Machine-learning estimates, not calculations

- ThTe (110) (Pm-3m) on top of HgCdO₂ (11-1) (C2/m): ML-predicted r2SCAN+rVV10 (remark: this method failed a lab check: work of separation) ideal work of separation 3.44 J m-2
- Si-ended La₂SiO₅ (010) (X1 oxyorthosilicate structure) covered by Pb (001): ML-predicted r2SCAN+rVV10 (remark: this method failed a lab check: a work of adhesion's change between two substrates) ideal work of separation 0.41 J m-2
- Si₃Ge (112) (P-4m2) [diamond structure (110)] on top of InBr (110) (Cmcm): ML-predicted r2SCAN+rVV10 ideal work of separation 1.11 J m-2
- Sn (101) (I4₁/amd) on top of MgV₂O₆ (001) (C2/m): ML-predicted r2SCAN+rVV10 (remark: this method failed a lab check: work of separation) ideal work of separation 0.42 J m-2
- KZnF₃ (110) (Pm-3m) on top of BeSiN₂ (010) (Pna2₁): ML-predicted r2SCAN+rVV10 ideal work of separation 2.11 J m-2
- SrS (100) (Fm-3m) on top of InGaN₂ (100) (Pmc2₁) [wurtzite (11-20)]: ML-predicted r2SCAN+rVV10 ideal work of separation 0.78 J m-2
- PrH₂ (111) (Fm-3m) on top of AlN (10-10) (P6₃mc): ML-predicted r2SCAN+rVV10 (remark: this method failed a lab check: work of separation) ideal work of separation 1.48 J m-2
- P-3m1 ThCu2P2(0001) on Ibam Ba2ZnBi2(110): ML-predicted r2SCAN+rVV10 ideal work of separation 0.75 J m-2
- TiRe (100) (Pm-3m) on top of Te₂SO₇ (010) (Pmn2₁): ML-predicted r2SCAN+rVV10 (remark: this method failed a lab check: work of separation) ideal work of separation 1.5 J m-2
- LaAlO₃ (10−14) (rhombohedral perovskite structure) covered by Pd (111): ML-predicted r2SCAN+rVV10 (remark: this method failed a lab check: a work of adhesion's change between two substrates) ideal work of separation 1.35 J m-2
- InBi (001) (P4/nmm) on top of Ti₃SiC₂ (0001) (P6₃/mmc): ML-predicted r2SCAN+rVV10 ideal work of separation 2.68 J m-2
- TiGa₃ (101) (I4/mmm) on top of Cu (111) (Fm-3m): ML-predicted r2SCAN+rVV10 ideal work of separation 2.91 J m-2